Estimates for ideal, clean interfaces

TaN (11-20) [P-62m] on top of Cu2HgSiTe4 (001) [I-42m]; ML-r2SCAN+rVV10 (remark: this method failed a lab check: work of separation); work of separation per unit area: 0.8 J/m2
NdB6 (111) [Pm-3m] on top of ScAl3 (110) [Pm-3m]; ML-r2SCAN+rVV10; work of separation per unit area: 1.79 J/m2
RuO2 (110)/W (110) interface; ML-r2SCAN+rVV10 (remark: this method has passed no lab check, and failed one on pairs that react); interface separation energy: 4.13 J/m2
P6322 Ni3N(10-11) on P63/mmc Ru(10-11); ML-r2SCAN+rVV10; work of separation per unit area: 4.52 J/m2